Task: estimate the ML model of the study of adsorption in HSE06+D4 (starting from r2SCAN's structures) result for the (201) surface of Ti3CoC4 (space group Cmmm).
Answer: adsorption energy E_ads of CO calculated using HSE06 with the D4 dispersion correction -1.44 eV

Task: estimate the ML-RPBE result for a (1 1 6)-oriented surface of AuGaS2 (space group I-42d).
Answer: RPBE adsorption energy of CO -0.21 eV

Q: What does ML-RPBE give for a (1 0 1)-oriented surface of LaIr2Al2 (space group P4/nmm)?
A: The RPBE adsorption energy of H is -0.60 eV.

Q: What does an ML model of the study of adsorption in HSE06+D4 (starting from r2SCAN's structures) give for a (0001)-oriented surface of Pt2AlSi2 (space group P-3m1)?
A: The ΔE_H* (HSE06+D4) is -0.24 eV.